Machine-learning estimates, not calculations

Within surrogate HSE, Nb on Hf's site next to Sr on Hf's site in HfO2 in Pca21 is found to have a binding energy (energy released on pairing) for neutral defects of 2.98 eV.